Surrogate-model predictions

compound; functional; remark; work of separation [J/m²]
R32 nickel subsulfide (01-12)/Cmcm scandium monogermanide (010) stack; surrogate r²SCAN+rVV10; -; 2.86
Pm-3m TmAu(100)/P6/mmm SrPd5(10-10) stack; surrogate r²SCAN+rVV10; -; 4.2
Pb(001) on PtSi(210) (MnP structure); surrogate r²SCAN+rVV10; this method has passed no lab check, and failed one on pairs that react; 1.37
C2/m Ni3Sn4(100)/R-3m HgIn(01-12) stack; surrogate r²SCAN+rVV10; -; 2.05
P63/mmc Ru(10-10) on F-43m ZnS(110); surrogate r²SCAN+rVV10; this method failed a lab check: work of separation; 2.02
Pm-3m TiIr3(111) on P63/mmc Hf(0001); surrogate r²SCAN+rVV10; -; 5.7
P42/mnm molybdenum dioxide (101)/R-3m Ba3P2O8(0001) stack; surrogate r²SCAN+rVV10; this method failed a lab check: work of separation; 0.6
Ccce AuSn4(010)/Fm-3m lead(111) stack; surrogate r²SCAN+rVV10; -; 0.96
P6422 TaSi2(0001) on Im-3m Fe(110); surrogate r²SCAN+rVV10; -; 5.04
Pm-3m NdHg(110)/Pm-3m YbHg(110) stack; surrogate r²SCAN+rVV10; -; 1.99
Fm-3m Al(111) on Fddd RuGa2(111); surrogate r²SCAN+rVV10; this method failed a lab check: work of separation; 2.15
sodium(110) on a TiAl-terminated Ti3AlC(111) (antiperovskite structure) substrate; surrogate r²SCAN+rVV10; this method has passed no lab check, and failed one on pairs that react; 1.21
P63/mmc Cr2AlC(0001) on I4/mcm CuAl2(211); surrogate r²SCAN+rVV10; -; 4.39
C2/m MnPS3(001) on P-3m1 SrMg2N2(0001); surrogate r²SCAN+rVV10; -; 0.61
P42/nmc zirconia(100)/Pnma barium cerate (001) stack; surrogate r²SCAN+rVV10; -; 2.23
Pm-3n Mo3Ge(100)/Pbcn ditungsten carbide (111) stack; surrogate r²SCAN+rVV10; -; 4.97
P6/mmm YCo5(0001)/P63/mmc strontium(10-10) stack; surrogate r²SCAN+rVV10; -; 2.49
F-43m zinc sulfide (110)/P42/mnm magnesium fluoride (110) stack; surrogate r²SCAN+rVV10; -; 0.3
Pnma ScAlO3(100) on P-1 Nb2Se9(010); surrogate r²SCAN+rVV10; -; 0.64
I4/mmm Y2BiO2(101) on Cmc21 Zn2PN3(100); surrogate r²SCAN+rVV10; this method failed a lab check: work of separation; 1.51
Fm-3m thorium mononitride (100)/P-6m2 LiPd(10-11) stack; surrogate r²SCAN+rVV10; -; 2.08
Immm K2PtS2(011)/P21/c tantalum oxynitride (11-1) stack; surrogate r²SCAN+rVV10; -; 0.65
Pm-3n Nb3Sn(110) on Immm Na2PtO2(011); surrogate r²SCAN+rVV10; this method failed a lab check: work of separation; 1.6
Pnma ZrPtGe(101)/P4/mmm titanium aluminide (001) stack; surrogate r²SCAN+rVV10; -; 4.47